At the ML-r²SCAN level, Ba2LuAl6NiAg2 [P-4m2] shows an energy of formation of -0.33 eV per atom.

At the ML-r2SCAN+rVV10 level, non-crystalline Sb₇₄Se₂₂Ge₄ (remark: a learned potential made the glass) shows a Young's modulus of 28.4 GPa.

According to ML-HSE06 + SOC, the InₓGa₁₋ₓP (x = 0.5)/Al₀.₈₇₅Ga₀.₁₂₅As₀.₄₃₇₅Sb₀.₅₆₂₅ heterojunction, strained to GaAs (001) (remark: this method failed a lab check) has a hole barrier from the first layer into the second of -0.83 eV.

At the ML-rev-vdW-DF2 level, InMnNa₂Se₄ [P2/m] shows an energy of formation of -0.75 eV per atom.

According to ML-r2SCAN+rVV10, non-crystalline ZnO-Al₂O₃-WO₃ (20.8 mol% WO₃ and 15.6 mol% Al₂O₃, balance ZnO) (remark: a learned potential made the glass) has a Young's modulus of 82 GPa.

At the ML-r2SCAN+rVV10 level, rubidium tungstate [C2/m] shows a shear modulus of 11.1 GPa.

According to ML-HSE, a Fe substitutional on Mo in molybdenum diselenide [R3m] (remark: further charges may be stable) has a transition level above valence band (0/-1) of 0.53 eV.

According to ML-r²SCAN, N₃Nb/Al₂O₃ (remark: a learned potential made the glass) has a unrelaxed work of separation of 1.49 J/m².